Estimates from a network trained on simulations for possibly hypothetical materials.

[ML-r²SCAN+rVV10] Ca4ScTe5 (space group I4/mmm): vm = 2.8 km s⁻¹
[ML-r²SCAN+rVV10] Fm-3m YH2(111) on C2/c Nb2O5(100): smallest cross-interface atomic separation = 2.1 Å
[ML-HSE06] CaS6Sr5 (space group C2/m): electronic polarizability αe = 40 Å³ per formula unit
[ML-r²SCAN shifted to the HSE06 gap] O5Rb2Ti2 (space group C2/m): birefringence at 589 nm = 0.11
[ML-r²SCAN] SrZnOS (space group Cmc21), at 300 K: heat-capacity-weighted anharmonic phonon linewidth as a percentage of frequency = 1.9
[ML-r²SCAN] BaIn2O8Ti2 (space group P-3): lattice vibrational free energy at 100 K = 60 meV atom⁻¹
[ML-r²SCAN] CoNi2Ge4 (space group C2/m): mean atomic volume = 14 Å³ per atom
[ML-r²SCAN] As3InLa2Ni4 (space group P-4m2): C12 = 69 GPa
[ML-r²SCAN] O7Rb2U2 (space group Pmna), for T = 300 K: median τ of heat-carrying phonons = 1.9 ps
[ML-HSE06] Hf2N4SrZn (space group P4mm): birefringence δ = 0.08
[ML-r²SCAN] AuNiPd6 (space group P4/mmm): Pugh ratio (K/G) = 3.4
[ML-r²SCAN] NaCaWReO8 (space group I-4): r2SCAN gap without SOC = 3.7 eV
[ML-r²SCAN + spin-orbit coupling] C10H7NF (space group P-1): r²SCAN bandgap including SOC = 2.1 eV
[ML-r²SCAN with HSE06 band edges] HfO8Zr3 (space group I-42m), F dopant on an O site, in the growth limit that most favours this defect (remark: further charges may be stable): E_form at the VBM (q = +1) = -4.3 eV
[ML-r²SCAN+U] Ba2HfO12P4Zr (space group P-1): magnetization M = 0.00 Bohr magnetons per atom
[ML-r²SCAN+rVV10] As5Ba8Bi2Se7V (space group P-1): estimated fundamental gap including spin–orbit effects = 0.5 eV